Read every value below as a machine-learned estimate of what the stated method would give, not as a calculation or measurement. Some random noise has been added.

ML-HSE06 pair binding energy (energy of the isolated neutral defects minus that of the neutral pair) for As substituting for O and the Mo_i defect on neighbouring sites in bixbyite In2O3: 1.9 eV.
If ML-r2SCAN is used for an extra H atom between lattice sites at the buried interface of Na-covered Si(001) (remark: an idealized interface), the resulting segregation energy (minimum dopant energy over interface sites minus its energy within the semiconductor) is -1.8 eV.
The predicted relaxed work of separation (impurity left on the energetically preferred surface) for a layer of Ag(111) on a substrate of rhenium diboride-type ReB2(11-20) with 4.7 S atoms per square nanometre sandwiched between them (remark: this method has passed no lab check, and failed one on pairs that react), using ML-r2SCAN+rVV10, is 1.08 J/m2.
According to ML-HSE06, the pairwise binding energy for the 1NN complex of the Si_O substitutional defect with the V_La defect in La2O3 (remark: all defects neutral) equals about 5.0 eV.
Q: What is the ML-HSE06 pair binding energy (neutral charge states, negative if unbound) for the O_i defect in the first coordination shell of a single Ca atom replacing Ge in SiGe, ordered as zinc blende (the real alloy is random)? A: about 1.80 eV.
Within the ML-r2SCAN approximation, the solute segregation energy (energy with the dopant at its preferred interface site less that with it in the semiconductor) for one Bi atom in place of a host Si atom located at the Si(001)/Bi (arsenic type) boundary (remark: an idealized interface) takes the value about -1.8 eV.
In ML-r2SCAN, the best-site segregation energy associated with one H atom in an interstitial position located at the Si(001)/amorphous La0.8Si0.2O1.6 boundary (remark: an idealized interface; a learned potential made the glass) is about -1.1 eV.
For substitutional Br on the N site next to an extra Cl atom between lattice sites in cubic BN, we find the ML-HSE06 neutral binding energy (referenced to the two isolated neutral defects, positive if pairing is favoured) to be 2.96 eV.
System: a vacant site bordered by two Be and two Zn in substitutional positions in Si (Fd-3m); functional: ML-HSE06; total binding energy (energy released on assembling the neutral cluster from isolated neutral defects): about 6.40 eV.
For Ru(0001) on Zr-ended aluminium diboride-type ZrB2(0001) with 0.38 ML of P between them (remark: not checked against measurements), the ML-r2SCAN relaxed film-substrate work of separation is 2.9 J/m².
The ML-r2SCAN separation energy per unit area (after relaxation, impurity kept on the side that minimizes the energy) for Au(111) on MnP-type PdSi(111) with F at 7.5 atoms per nm² where the two meet (remark: not checked against measurements) is about 0.1 J/m².
Note on Li(110) on Nb-ended NbB2(0001) (aluminium diboride structure) with 4.8 F atoms per square nanometre trapped beneath the film (remark: this method has passed no lab check, and failed one on pairs that react): work of separation (relaxed, with the impurity staying on whichever surface gives the lower energy) with ML-r2SCAN+rVV10 is 1.52 J/m2.
